These calculated values have been blurred a little, so none is exact

MgO [Fm-3m], Mg monovacancy adjacent to a single Mg vacancy by approximate HSE06 (remark: v_Mg–v_Mg(0) can rearrange into a lower defect; the host may rearrange around v_Mg–v_Mg(0)) => CBM-referenced depth of ε(0/-2) 5.05 eV
4H-SiC, nearest-neighbour pair of B at a site normally held by C and Cl at a site normally held by C by approximate HSE06 => 0/-1 transition level relative to the CBM (downward) -0.35 eV
2H-WSe2 [P63/mmc], one H atom in an interstitial position immediately neighbouring Cl at a site normally held by Se by approximate HSE06 => ε(+2/+1) measured down from the conduction band edge 0.76 eV
zinc-blende CdTe, cadmium vacancy beside substitutional phosphorus on the tellurium sublattice by approximate HSE06 (remark: P_Te–v_Cd(+3) can rearrange into a lower defect; the host may rearrange around P_Te–v_Cd(+1); P_Te–v_Cd can rearrange into a lower defect) => energy of the +3/+1 transition below the conduction band bottom 0.91 eV
diamond cubic Si [Fd-3m], interstitial cobalt by approximate HSE06 => transition level below conduction band (+1/0) 0.08 eV
wurtzite GaN, Ca at a site normally held by Ga directly beside one P atom in place of a host N atom by approximate HSE06 (remark: Ca_Ga–P_N can rearrange into a lower defect) => 0/-1 thermodynamic level below the CBM 1.8 eV
germanium, 1NN complex of substitutional Bi on the Ge site with the Ge vacancy by approximate HSE06 => depth of the 0/-1 level below the CBM 0.38 eV
bixbyite Sc2O3, one Al atom in place of a host Sc atom immediately neighbouring the Mg-on-Sc substitution by approximate HSE06 => depth of the 0/-1 level below the CBM 4.58 eV